Approximate values from a learned model for real and hypothetical materials.

[ML-r2SCAN+rVV10] CaSeS₂ [C2/c, No. 15]: hole mass = 1.0 m_e
[ML-r²SCAN] Sr₂Cu₅Al₅ [Cmmm, No. 65] (remark: without LO-TO splitting): maximum zone-center phonon frequency (no LO-TO splitting) = 345 cm-1